Surrogate-model predictions

AlB2(0001)/GaSb(111)A stack
functional: surrogate r2SCAN+rVV10
remark: this method failed a lab check: work of separation
work of separation: 1.04 J/m²